Machine-learning estimates, not calculations

## TiSb$_{2}$(101) on Cu$_{3}$Al(100)
ML-r²SCAN+rVV10 results
work of separation: 1.98 J/m²

## Ta$_{2}$GaC(0001) on Li$_{2}$Se(110)
ML-r²SCAN+rVV10 results
remark: this method failed a lab check: work of separation
work of separation: 1.46 J/m²

## HgCdTe$_{2}$(112) [zincblende (110)] on CuAlS$_{2}$(110)
ML-r²SCAN+rVV10 results
work of separation: 0.31 J/m²

## BaTi$_{2}$O$_{5}$(10$\bar{1}$) on tetragonal BaTiO$_{3}$(210)
ML-r²SCAN+rVV10 results
work of separation: 1.94 J/m²

## Pm-3m SmRh(110) on P4/mmm MnAl(001)
ML-r²SCAN+rVV10 results
work of separation: 3.03 J/m²

## Ru(0001) on Rh(100)
ML-r²SCAN+rVV10 results
work of separation: 5.21 J/m²

## ScAl$_{3}$(110) on Zr$_{5}$Te$_{6}$(10$\bar{1}$1)
ML-r²SCAN+rVV10 results
work of separation: 1.27 J/m²

## Pnma Ni3B(001) on Pnma SrIn2O4(101)
ML-r²SCAN+rVV10 results
remark: this method failed a lab check: work of separation
work of separation: 1.77 J/m²

## AlB$_{2}$(0001) on NaMgAs(001)
ML-r²SCAN+rVV10 results
remark: this method failed a lab check: work of separation
work of separation: 0.69 J/m²

## I4/mmm Ba2ZrS4(001) on Fm-3m LiBr(100)
ML-r²SCAN+rVV10 results
work of separation: 0.34 J/m²

## rhombohedral perovskite-type LaAlO$_{3}$(10$\bar{1}$0)/AgMg(110) interface
ML-r²SCAN+rVV10 results
remark: this method failed a lab check: a work of adhesion's change between two substrates
work of separation: 0.94 J/m²

## YNi$_{2}$(100) on V$_{3}$Sb(110)
ML-r²SCAN+rVV10 results
work of separation: 4.31 J/m²

## TiAl(101) on Ti(0001)
ML-r²SCAN+rVV10 results
work of separation: 4.38 J/m²

## Pm-3m LaCd(110) on Im-3m Ta(110)
ML-r²SCAN+rVV10 results
work of separation: 2.66 J/m²

## Cr$_{2}$AlC(0001) on MnPt(110)
ML-r²SCAN+rVV10 results
work of separation: 4.84 J/m²

## SrAgP(10$\bar{1}$2) on MgF$_{2}$(101)
ML-r²SCAN+rVV10 results
work of separation: 0.77 J/m²

## Li(111) on Re(0001)
ML-r²SCAN+rVV10 results
work of separation: 2.52 J/m²

## CdBr$_{2}$(0001) on MoSe$_{2}$(0001)
ML-r²SCAN+rVV10 results
work of separation: 0.25 J/m²

## Al(100) on NiSb(10$\bar{1}$0)
ML-r²SCAN+rVV10 results
work of separation: 1.38 J/m²

## PtSn(10$\bar{1}$0) on LiI(100)
ML-r²SCAN+rVV10 results
remark: this method failed a lab check: work of separation
work of separation: 0.32 J/m²

## CuAl$_{2}$(110) on fcc Co(100)
ML-r²SCAN+rVV10 results
work of separation: 4.02 J/m²

## Na(110) on Lu(0001)
ML-r²SCAN+rVV10 results
work of separation: 1.1 J/m²

## Mo(100) on NbP(001)
ML-r²SCAN+rVV10 results
work of separation: 4.33 J/m²

## β-NaFeO2-type LiGaO$_{2}$(010)/V(110) interface
ML-r²SCAN+rVV10 results
remark: this method failed a lab check: a work of adhesion's change between two substrates
work of separation: 2.92 J/m²